These calculated values have been blurred a little, so none is exact

- Ge1 Si1 (F-43m, no. 216), Ptᵢ migration, ordered zinc-blende, net charge 0: approximate r²SCAN migration barrier (in all three dimensions) 0.04 eV
- 4H-SiC (P63mc), O on C's site next to a vacancy of Si: approximate HSE06 transition level above valence band (0/-1) 1.98 eV
- monoclinic ZrO₂, Nb-Mg pair (Nb_{Zr}–Mg_{Zr}): approximate HSE06 transition level above valence band (-1/-2) 4.33 eV
- β-Ga₂O₃ (C2/m, no. 12), vacancy-Al pair (Va_{Ga}–Al_{Ga}): approximate HSE06 (remark: the host may rearrange around Al_Ga–v_Ga(-2); Al_Ga–v_Ga can rearrange into a lower defect) transition level above valence band (-2/-3) 2.33 eV
- baddeleyite-type HfO₂, Al-Al pair (Al_{Hf}–Al_{Hf}): approximate HSE06 binding energy (positive if they attract) (Al_Hf(0) + Al_Hf(0) → Al_Hf–Al_Hf(0)) 1.93 eV
- Ga1 N1, F in an interstitial position: approximate HSE06 (remark: F_i can rearrange into a lower defect) transition level above valence band (+1/-1) 1.1 eV
- Ca1 F2 (Fm-3m, no. 225), Niᵢ migration, fluorite-type, doubly positive, unpaired electrons: 2: approximate HSE06 migration barrier (in all three dimensions) 2.04 eV
- Hf1 O4 Zr1 (Pc, no. 7), C atom occupying an O lattice site, an ordered alloy: approximate HSE06 (remark: the host may rearrange around C_O(+6); C_O(+6) may not be converged; the host may rearrange around C_O(+4)) transition level above valence band (+6/+4) 2.59 eV